Surrogate-model predictions

ML-hybrid DFT (HSE06) run on HfO2 (hafnium oxide) in Pca2_1, nearest-neighbor Li_Hf–H_i pair finished: binding energy of the complex (positive if bound) for Li_Hf^3- + H_i^+ -> (Li_Hf-H_i)^2- = 1.48 eV